Estimated by a model fitted to DFT

monoclinic HfO2, single Na atom replacing Hf next to the F-on-O substitution
functional: ML-predicted HSE06
remark: shallow levels aren't counted
ε(+2/+1) referenced to the valence band edge: 0.29 eV